Output of a DFT surrogate

Calculations on the calcium vanadium oxide Ca2VO3 (P-3m1) with ML-r2SCAN, with HSE06's ε∞ yield a static dielectric constant ε0 of 10.5.